Rb2NaSnOI5 (I4mm) was studied in ML-r2SCAN shifted to the HSE06 gap, where its refractive index at a wavelength of 589 nm equals 2.1.
Rb3Ca2GeF9 (Pm) was studied in ML-r2SCAN shifted to the HSE06 gap, where its refractive index at a wavelength of 589 nm equals 1.5.
MgBeSe2 (P-4m2) was studied in ML-r2SCAN+rVV10 shifted to the HSE06 gap, where its refractive index at a wavelength of 589 nm equals 2.3.
Within ML-r2SCAN+U shifted to the HSE06 gap, Er3Sc3Ni8W4O27 (C2) is found to have a refractive index at a wavelength of 589 nm of 2.4.